Estimates for ideal, clean interfaces

monoclinic Co₂Al₉(001) grown on D022 NbGa₃(001) was studied in surrogate r2SCAN+rVV10, where its ideal work of separation (W_sep) equals 3.62 J m-2.

Within surrogate r2SCAN+rVV10, α-Al(100) grown on hexagonal Sr(0001) is found to have an ideal work of separation (W_sep) of 1.57 J m-2.

cubic AlP(111)A grown on tetragonal Dy₂O₂Te(101) was studied in surrogate r2SCAN+rVV10, where its ideal work of separation (W_sep) equals 1.36 J m-2.

Pnnm FeP2(001) on R-3c Fe2O3(01-12) was studied in surrogate r2SCAN+rVV10, where its ideal work of separation (W_sep) equals 1.93 J m-2.

orthorhombic Ru₅Si₃(010) grown on L21 Co₂MnAl(100) was studied in surrogate r2SCAN+rVV10, where its ideal work of separation (W_sep) equals 4.45 J m-2.

P4/mbm Mo3B2(201) on I4/mcm RbN3(001) was studied in surrogate r2SCAN+rVV10 (remark: this method failed a lab check: work of separation), where its ideal work of separation (W_sep) equals 0.93 J m-2.

Within surrogate r2SCAN+rVV10, cubic GaAs(100) grown on cubic RbAu(100) is found to have an ideal work of separation (W_sep) of 1.69 J m-2.

Within surrogate r2SCAN+rVV10, P4/nmm ZrSiSe(001) on P63/mmc Ru(10-10) is found to have an ideal work of separation (W_sep) of 1.91 J m-2.

CuZn(110) on N-ended Ta2N(0001) (ε-Fe2N structure) was studied in surrogate r2SCAN+rVV10 (remark: this method has passed no lab check, and failed one on pairs that react), where its separation work equals 1.84 J m-2.

I4/mmm In(110) on Fm-3m Pd(110) was studied in surrogate r2SCAN+rVV10, where its ideal work of separation (W_sep) equals 3.71 J m-2.

Within surrogate r2SCAN+rVV10, Pm-3m ZrRh3(110) on P212121 BaGeO3(001) (remark: this method failed a lab check: work of separation) is found to have an ideal work of separation (W_sep) of 1.56 J m-2.

cubic Nb₃Al₂C(110) grown on fcc Pd(110) was studied in surrogate r2SCAN+rVV10, where its ideal work of separation (W_sep) equals 4.89 J m-2.